Estimates for ideal, clean interfaces

YIr2(111) on a ZrNi3(0001) substrate; estimated r2SCAN+rVV10; work per unit area to separate the interface into two free surfaces: 4.29 J m-2
Pd2Ge(10-10) on a RuAl(100) substrate; estimated r2SCAN+rVV10; work per unit area to separate the interface into two free surfaces: 4.27 J m-2
BaNbO3(100) on a VB2(10-12) substrate; estimated r2SCAN+rVV10; work per unit area to separate the interface into two free surfaces: 3.52 J m-2
Rh(111) on a CdCN2(01-12) substrate; estimated r2SCAN+rVV10 (remark: this method failed a lab check: work of separation); work per unit area to separate the interface into two free surfaces: 1.35 J m-2
Fm-3m TiN(100) on P6/mmm TaB2(10-11); estimated r2SCAN+rVV10; work per unit area to separate the interface into two free surfaces: 1.76 J m-2
TbMg(110) on a CrB4(100) substrate; estimated r2SCAN+rVV10; work per unit area to separate the interface into two free surfaces: 3.86 J m-2
GdSb(100) on a Pd(110) substrate; estimated r2SCAN+rVV10; work per unit area to separate the interface into two free surfaces: 3.11 J m-2
tetragonal HfO2(100) on a ZnTiO3(10-14) substrate; estimated r2SCAN+rVV10; work per unit area to separate the interface into two free surfaces: 2.06 J m-2
PrScO3(001) on a tetragonal BaTiO3(110) substrate; estimated r2SCAN+rVV10; work per unit area to separate the interface into two free surfaces: 2.82 J m-2
trigonal SiO2(10-10) on a KCuO2(110) substrate; estimated r2SCAN+rVV10; work per unit area to separate the interface into two free surfaces: 0.56 J m-2
P213 PdGa(110) on I4/mmm TiAl3(001); estimated r2SCAN+rVV10; work per unit area to separate the interface into two free surfaces: 3.27 J m-2
InTe(100) on a NbRu(110) substrate; estimated r2SCAN+rVV10; work per unit area to separate the interface into two free surfaces: 2.16 J m-2
I41md NbP(001) on P63/mmc TiSe(10-10); estimated r2SCAN+rVV10; work per unit area to separate the interface into two free surfaces: 3.03 J m-2
LaCd(110) on a Cu(111) substrate; estimated r2SCAN+rVV10; work per unit area to separate the interface into two free surfaces: 2.48 J m-2
Rh2P(111) on a KNO3(11-20) substrate; estimated r2SCAN+rVV10 (remark: this method failed a lab check: work of separation); work per unit area to separate the interface into two free surfaces: 0.59 J m-2
CoSn2(100) on a GaTe(20-1) substrate; estimated r2SCAN+rVV10 (remark: this method failed a lab check: work of separation); work per unit area to separate the interface into two free surfaces: 0.36 J m-2
Dy2O3(110) on a MgCN2(11-20) substrate; estimated r2SCAN+rVV10; work per unit area to separate the interface into two free surfaces: 1.2 J m-2
TaIr3(111) on an YbIn(110) substrate; estimated r2SCAN+rVV10; work per unit area to separate the interface into two free surfaces: 3.28 J m-2
BiOBr(001) on a ScAlN2(100) [wurtzite (11-20)] substrate; estimated r2SCAN+rVV10; work per unit area to separate the interface into two free surfaces: 0.65 J m-2
CuAlS2(110) on a Ca3SiO(001) substrate; estimated r2SCAN+rVV10; work per unit area to separate the interface into two free surfaces: 1.28 J m-2
TiO2(110) (P4_2/mnm) on a Sr4P2O(110) substrate; estimated r2SCAN+rVV10; work per unit area to separate the interface into two free surfaces: 1.01 J m-2
YCo5(11-21) on a Ru(10-10) substrate; estimated r2SCAN+rVV10; work per unit area to separate the interface into two free surfaces: 4.39 J m-2
HgPo(110) on a SrTa2O6(001) substrate; estimated r2SCAN+rVV10 (remark: this method failed a lab check: work of separation); work per unit area to separate the interface into two free surfaces: 0.55 J m-2
TmIn3(111) on an YH2(111) substrate; estimated r2SCAN+rVV10; work per unit area to separate the interface into two free surfaces: 1.59 J m-2
Ag(110) on a Rh2P(111) substrate; estimated r2SCAN+rVV10; work per unit area to separate the interface into two free surfaces: 2.07 J m-2
Fe(110) on a ZnSnP2(110) substrate; estimated r2SCAN+rVV10 (remark: this method failed a lab check: work of separation); work per unit area to separate the interface into two free surfaces: 2.76 J m-2
Mg(0001) on a PbS(110) substrate; estimated r2SCAN+rVV10 (remark: this method failed a lab check: work of separation); work per unit area to separate the interface into two free surfaces: 0.76 J m-2
YF3(010) on a RbNdSe2(10-14) substrate; estimated r2SCAN+rVV10; work per unit area to separate the interface into two free surfaces: 0.46 J m-2
trigonal GeO2(10-11) on a Sr4As2O(001) substrate; estimated r2SCAN+rVV10; work per unit area to separate the interface into two free surfaces: 1.73 J m-2
P-3m1 Ni2In3(0001) on Pnma Fe3C(010); estimated r2SCAN+rVV10; work per unit area to separate the interface into two free surfaces: 3.03 J m-2
Ti6O(0001) on a NiSb(0001) substrate; estimated r2SCAN+rVV10; work per unit area to separate the interface into two free surfaces: 4.34 J m-2
Al(100) on a WSe2(0001) substrate; estimated r2SCAN+rVV10 (remark: this method failed a lab check: work of separation); work per unit area to separate the interface into two free surfaces: 0.36 J m-2